Surrogate-model predictions for materials that may not exist.

ML-r2SCAN+rVV10 shifted to the HSE06 gap run on C11H17BrO2 (space group P21) finished: static refractive index n(0) = 1.65
ML-r2SCAN shifted to the HSE06 gap + spin-orbit coupling run on CeNI (space group P4/nmm) finished: static refractive index n(0) = 2.76
ML-r2SCAN shifted to the HSE06 gap run on Zn2(UO4)(TeO3) (space group P21) finished: static refractive index n(0) = 1.98
ML-r2SCAN+rVV10 shifted to the HSE06 gap run on Rb5OIF2 (space group Immm) finished: static refractive index n(0) = 1.61
ML-r2SCAN+rVV10 shifted to the HSE06 gap run on Li3Ca2USe6 (space group C2/m) finished: static refractive index n(0) = 2.42
ML-r2SCAN+rVV10 shifted to the HSE06 gap run on YGdH2I4 (space group P-6m2) finished: static refractive index n(0) = 2.25
ML-r2SCAN+U+rVV10 shifted to the HSE06 gap run on Rb3MnSr2Br9 (space group P-3m1) finished: static refractive index n(0) = 1.69
ML-r2SCAN+rVV10 shifted to the HSE06 gap run on C3H5N3O4S (space group P-1) finished: static refractive index n(0) = 1.67
ML-r2SCAN shifted to the HSE06 gap run on Rb3NaTiO4 (space group P21/c) finished: static refractive index n(0) = 1.70
ML-r2SCAN shifted to the HSE06 gap run on CdMoPa2O8 (space group I-4) finished: static refractive index n(0) = 2.36
ML-r2SCAN+U shifted to the HSE06 gap run on FeGa2SiO6 (space group C2/c) finished: static refractive index n(0) = 1.84
ML-r2SCAN+rVV10 shifted to the HSE06 gap run on RaBa3Cl8 (space group I4/mmm) finished: static refractive index n(0) = 1.70